Properties predicted by machine learning for possibly hypothetical materials (not simulated directly)

ML-r2SCAN+rVV10 with HSE06 band edges predicts that an orthorhombic BaAg$_{2}$ (011) contact on SiC (100) [F$\bar{4}$3m] (remark: this method failed a lab check) has a Φ$_{Bn}$ of 0.65 eV.

ML-r2SCAN+rVV10 with HSE06 band edges predicts that a tetragonal NbAs (001) contact on cubic FeS$_{2}$ (100) (remark: this method failed a lab check) has a Φ$_{Bn}$ of 0.45 eV.